Surrogate-model predictions

{"compound": "Fm-3m Co2MnGe(111) on P312 SrGeTeO6(11-20)", "method": "surrogate r²SCAN+rVV10", "remark": "this method failed a lab check: work of separation", "work of separation per unit area [J m-2]": 2.4}
{"compound": "P63/mmc NiSb(10-10) on Pnma NaMgF3(010)", "method": "surrogate r²SCAN+rVV10", "remark": "this method failed a lab check: work of separation", "work of separation per unit area [J m-2]": 0.25}